Surrogate-model predictions

monoclinic HfO2, F on O's site next to La on Hf's site by surrogate HSE06 (remark: shallow levels aren't counted) -> +1/0 charge-state transition energy above the VBM 0.51 eV
4H-SiC in P63mc, scandium substitutional on carbon adjacent to a vanadium substitutional on silicon by ML-predicted hybrid DFT (HSE06) -> binding energy (positive if they attract) (between neutral defects) 1.61 eV